Predictions of a model fitted to DFT for known or invented materials:

formula; space group; theory; result
Ca₂AcVO₆; No. 12; ML-HSE06 hybrid DFT; high-frequency dielectric constant 4.24
Cs₂CdH₄; No. 62; ML-r2SCAN meta-GGA; high-frequency dielectric constant 3.02
RbCuGaSb₂O₈; No. 99; ML-r²SCAN+U and HSE06; high-frequency dielectric constant 3.65
LaNa(CO₃)₂; No. 15; ML-r2SCAN meta-GGA; high-frequency dielectric constant 2.75
ZnInAlS₄; No. 82; ML-HSE06 hybrid DFT; high-frequency dielectric constant 4.94
Ba₇MnSi₆O₂₁; No. 148; ML-HSE06 hybrid DFT; high-frequency dielectric constant 3.12
CsCrV₂O₇; No. 13; ML-HSE06 hybrid DFT; high-frequency dielectric constant 4.16
GeGa₄Se₄; No. 82; ML-HSEsol; high-frequency dielectric constant 8.3
Na₂PdO₃; No. 15; ML-r2SCAN meta-GGA; high-frequency dielectric constant 5.69
Sr₂AcWO₆; No. 14; ML-PBEsol+U; high-frequency dielectric constant 4.67
Sr₉GeTe₂S₉; No. 2; ML-r2SCAN meta-GGA; ε_elec from r2SCAN 4.78
K₂OF₃; No. 2; ML-r²SCAN+rVV10 and HSE06; high-frequency dielectric constant 2.04
Na₂GdYSe₄; No. 166; ML-HSE06 hybrid DFT; high-frequency dielectric constant 5.34
LuBi₃O₆; No. 146; ML-B3LYP; high-frequency dielectric constant 5.22
FrLi₆(BO₃)₂F; No. 62; ML-r2SCAN meta-GGA; ε_elec from r2SCAN 2.50
MgFe₂O₄; No. 12; ML-HSE06 hybrid DFT; high-frequency dielectric constant 4.38
Cd₆As₈Se₃S₆; No. 160; ML-r2SCAN meta-GGA; high-frequency dielectric constant 7.66
Li₂La₃Sc₃Si₂S₁₄; No. 186; ML-r2SCAN meta-GGA; high-frequency dielectric constant 6.03
Ca2As2S3O2; I-4; ML-r²SCAN and r²SCAN+rVV10; high-frequency dielectric constant 5.84
ordered Sr₀.₅Ca₀.₅UO₄; No. 11; ML-r²SCAN+U and HSE06; high-frequency dielectric constant 4.28
ordered ZnSiSb₀.₅P₁.₅; No. 5; ML-HSEsol; high-frequency dielectric constant 10.1
MnWO4; C2/m; ML-r2SCAN meta-GGA; high-frequency dielectric constant 3.85
Mg₂GeO₄; No. 12; ML-r²SCANh; high-frequency dielectric constant 3.07
Tl₂MnS₃; No. 11; ML-HSE06 hybrid DFT; high-frequency dielectric constant 11.1
Sb2Co(SeO4)2(TeO3)2; P-1; ML-r²SCAN+U and HSE06; high-frequency dielectric constant 3.71
In₄SiSn₆O₁₇; No. 9; ML-r²SCAN and r²SCAN+rVV10; high-frequency dielectric constant 5.05
FrAlSe₂; No. 189; ML-r²SCAN and r²SCAN+rVV10; high-frequency dielectric constant 3.96
LuGaO₃; No. 185; ML-HSE06, on the structure from r²SCAN; electronic contribution to the relative permittivity at the HSE06 level 3.72
W₅F₁₁MnNO₆; No. 2; ML-HSE06 hybrid DFT; high-frequency dielectric constant 3.78
HgMgGe₂N₃P; No. 1; ML-r²SCANh; high-frequency dielectric constant 6.59
Ag₂ZnGeS₄; No. 82; ML-r²SCAN and HSE06; high-frequency dielectric constant 5.88
NiMnGe₂O₆; No. 55; ML-HSE06, on the structure from r²SCAN+U; high-frequency dielectric constant 3.72